{"formula": "ErBiIr2S6", "sg": "R3, No. 146", "xc": "ML-r2SCAN", "clamped-ion permittivity ε_∞ computed with the r2SCAN functional": 13}
{"formula": "BaLaNdCaO5", "sg": "Cmmm, No. 65", "xc": "ML-r2SCAN+U", "bulk elastic modulus [GPa]": 104}
{"formula": "Ti3Rh5/GaN (10-10) interface", "xc": "ML-r2SCAN with HSE06 band edges", "remark": "this method failed a lab check", "Schottky barrier Φ_n [eV]": 0.9}
{"formula": "AlAs (aluminum arsenide)", "sg": "P6_3mc, No. 186", "case": "Pd on the Al site", "xc": "an ML model of the study of a defect (r2SCAN+rVV10, against HSE06's band edges)", "remark": "further charges may be stable", "mid-gap defect formation energy in the most favourable chemical-potential limit [eV]": 2.3}
{"formula": "KTaO3/SrxPb1−xHfO3 (x = 0.5) heterojunction, pseudomorphic on SrTiO3(001)", "xc": "an ML model of a dielectric-dependent hybrid + SOC", "remark": "this method failed a lab check", "valence band offset (KTaO3 relative to Sr0.5Pb0.5HfO3) [eV]": -1.2}
{"formula": "β-(AlxGa1−x)2O3 (x = 0.75)/β-AlxIn1−xGaO3 (x = 0.5) heterojunction, pseudomorphic on β-Ga2O3(010)", "xc": "an ML model of a dielectric-dependent hybrid + SOC", "remark": "this method failed a lab check", "conduction band offset (β-Al0.5In0.5GaO3 relative to β-Al1.5Ga0.5O3) [eV]": -1.6}
{"formula": "Ba2AlAgSeS17", "sg": "P-1, No. 2", "xc": "ML-r2SCAN+rVV10", "remark": "without LO-TO splitting", "highest optical phonon frequency at Γ [cm^-1]": 521}
{"formula": "Ca3CdZnP2Se2", "sg": "R3m", "xc": "ML-HSE06", "predicted band gap [eV]": 1.8}
{"formula": "ZnAl2S4 (zinc thioaluminate)", "sg": "I-4, No. 82", "case": "(110) face, from the bulk band edges", "xc": "ML-r2SCAN", "ionization potential (IP) [eV]": 7.5}
{"formula": "Nd2ScAlO6", "sg": "P21/c", "xc": "ML-HSE06", "static dielectric constant ε_0": 21}
{"formula": "Immm CsO(010) on Fd-3m Si(111), fit 2", "xc": "ML-r2SCAN+rVV10 with HSE06 band edges", "valence band offset (CsO relative to Si) [eV]": -0.7}
{"formula": "NaZnHP2O7", "sg": "P1, No. 1", "xc": "ML-HSE06", "predicted band gap [eV]": 6.6}